Machine-learning estimates, not calculations

{"formula": "hexagonal TaSi2(10-10)/orthorhombic ZrPtGe(100)", "xc": "estimated r²SCAN+rVV10", "ideal work of separation [J/m²]": 4}